Estimates for ideal, clean interfaces

crystal	theory	remark	ideal work of separation (W_sep) [J m-2]
P63/mmc Ho(10-11) on Pm-3m Sc3InN(110)	ML-predicted r2SCAN+rVV10	-	2.38
Sb(01-15) [R-3m] with a CrB(021) [Cmcm] overlayer	ML-predicted r2SCAN+rVV10	-	2.69
Ti5Si4(001) [P4_12_12] with a TiRu(100) [Pm-3m] overlayer	ML-predicted r2SCAN+rVV10	-	5.22
I4/mmm In(001) on P-421m AgYTe2(100)	ML-predicted r2SCAN+rVV10	this method failed a lab check: work of separation	0.55
Pm-3m SrTiO3(100) on R-3m SrNiF6(11-20)	ML-predicted r2SCAN+rVV10	-	1.29
Pm-3m NdCd(100) on I41/amd Sn(110)	ML-predicted r2SCAN+rVV10	-	2.23
Sr(0001) [P6_3/mmc] with a Ga(100) [Cmce] overlayer	ML-predicted r2SCAN+rVV10	-	2.12
I-42m Ag2ZnSnS4(001) on Pm-3m KMgF3(100)	ML-predicted r2SCAN+rVV10	-	0.47